Surrogate-model predictions

ML-predicted r2SCAN+rVV10 predicts that Si3Ge(110) (P-4m2) [diamond structure (100)] grown on Bi2OS2(001) (P4/nmm) has a work of separation W_sep of 1.21 J m-2. ML-predicted r2SCAN+rVV10 gives Pm-3m TiTc(110) on Fm-3m Cu(110) a work of separation W_sep of 3.85 J m-2.